Properties predicted by machine learning for materials that may not exist.

We ran ML-r2SCAN shifted to the HSE06 gap + SOC on BiInBa2Te5 (space group Cmc2_1, no. 36) and found that its refractive index for 589 nm light polarised parallel to the c-axis is 3.9.

When NaBaFeF6 (space group P312, no. 149) is calculated with ML-r2SCAN+U shifted to the HSE06 gap, the refractive index for 589 nm light polarised parallel to the c-axis is 1.4.